ML estimates (not calculations):

With ML-r2SCAN+rVV10, we obtain for the (101) face of germanium disulfide (GeS2) (I-42d, no. 122) (from the bulk band edges) an ionization energy of 6.68 eV. With ML-r²SCAN, we obtain for the (110) face of sodium barium orthovanadate (NaBaVO4) (Cmcm, no. 63) (from the bulk band edges) an ionization energy of 5.62 eV. With ML-r2SCAN+U, we obtain for a (20-1)-oriented NaCeP4O12 surface (C2/c, no. 15) (from the bulk band edges) an ionization energy of 6.34 eV. With ML-HSE, we obtain for a (101)-oriented InOsO4 surface (P-421m, no. 113) (from the bulk band edges) an ionization energy of 6.46 eV. Calculations on a (100)-oriented GaSnO2 surface (Pna21, no. 33) (from the bulk band edges) with ML-HSE yield an ionization energy of 5.29 eV. With ML-r²SCAN, we obtain for the (001) surface of PrSiBi2ClO6 (P-1) (from the bulk band edges) (remark: 4f levels left out) an ionization energy of 6.69 eV. Calculations on a (1-12)-oriented C20H30N2O6P2 surface (P-1, no. 2) (from the bulk band edges) with ML-r²SCAN yield an ionization energy of 5.85 eV. With ML-r2SCAN+U, we obtain for a (011)-oriented LiV2Cu2P2O12 surface (P21/c, no. 14) (from the bulk band edges) an ionization energy of 6.79 eV. Calculations on a (2-1-13)-oriented Zr2TiH12O12 surface (P3112, no. 151) (from the bulk band edges) with ML-r²SCAN yield an ionization energy of 7.02 eV. With ML-r2SCAN+rVV10, we obtain for the (001) surface of BeCaGeS4 (P21/m) (from the bulk band edges) an ionization energy of 5.06 eV. Calculations on a (10-14)-oriented MgNiO3 surface (R-3, no. 148) (from the bulk band edges) with ML-r2SCAN+U yield an ionization energy of 7.71 eV. With ML-r²SCAN, we obtain for the (311) face of silver chromate (Ag2CrO4) (Fddd, no. 70) (from the bulk band edges) an ionization energy of 6.34 eV. Calculations on the (021) surface of Bi2CrF8 (C2/m) (from the bulk band edges) with ML-HSE yield an ionization energy of 5.80 eV. Calculations on a (100)-oriented Na12Te2SeO15 surface (C2/c, no. 15) (from the bulk band edges) with ML-HSE yield an ionization energy of 5.18 eV. With ML-HSE, we obtain for a (010)-oriented BaAs2S6 surface (P212121, no. 19) (from the bulk band edges) an ionization energy of 6.55 eV. With ML-r2SCAN+U, we obtain for a (10-10)-oriented MgZnMnF6 surface (P-31c, no. 163) (from the bulk band edges) an ionization energy of 6.33 eV. With ML-r²SCAN, we obtain for a (001)-oriented trirutile nickel tantalate surface (from the bulk band edges) an ionization energy of 6.45 eV. Calculations on the (100) surface of Ca2PbS4 (Pnma) (from the bulk band edges) with ML-HSE yield an ionization energy of 7.01 eV. With ML-r2SCAN+rVV10, we obtain for a (010)-oriented Ba3InS4I surface (Pnma, no. 62) (from the bulk band edges) an ionization energy of 4.37 eV. Calculations on a (11-23)-oriented Lu2(SO4)3 surface (R-3c, no. 167) (from the bulk band edges) with ML-HSE yield an ionization energy of 9.02 eV. Calculations on a (001)-oriented CaBiO2F surface (P21/m, no. 11) (from the bulk band edges) with ML-HSE yield an ionization energy of 5.48 eV. Calculations on a (110)-oriented ZnGaIO6 surface (P42nm, no. 102) (from the bulk band edges) with ML-r²SCAN yield an ionization energy of 8.35 eV. With ML-HSE, we obtain for a (001)-oriented Ba2Cu2Ge3P2O15 surface (P-1, no. 2) (from the bulk band edges) an ionization energy of 7.78 eV. Calculations on the (131) face of LuMg2O2(PO4) (Cmcm, no. 63) (from the bulk band edges) with ML-HSE yield an ionization energy of 8.05 eV. Calculations on the (101) face of germanium telluride (GeTe) (Pnma, no. 62) (from the bulk band edges) with ML-r2SCAN+rVV10 yield an ionization energy of 4.56 eV. With ML-r²SCAN, we obtain for the (01-12) surface of Sc2(SeO4)3 (R-3c) (from the bulk band edges) an ionization energy of 8.94 eV. With ML-HSE, we obtain for a (011)-oriented Cu2TiO4 surface (C2/c, no. 15) (from the bulk band edges) an ionization energy of 7.30 eV. Calculations on the (011) face of sodium metaphosphate (NaPO3) (P212121, no. 19) (from the bulk band edges) with ML-HSE yield an ionization energy of 8.25 eV. Calculations on a (001)-oriented BaSr2Si3O9 surface (P-1, no. 2) (from the bulk band edges) with ML-r²SCAN yield an ionization energy of 5.71 eV. Calculations on the (110) surface of Hf2PdPtSn2 (I4/m) (from the bulk band edges) with ML-r²SCAN yield an ionization energy of 4.47 eV. With ML-HSE, we obtain for a (011)-oriented Y3SbO7 surface (Cmcm, no. 63) (from the bulk band edges) an ionization energy of 7.09 eV. With ML-HSE, we obtain for a (010)-oriented Ca3AlAs3 surface (Pnma, no. 62) (from the bulk band edges) an ionization energy of 3.52 eV.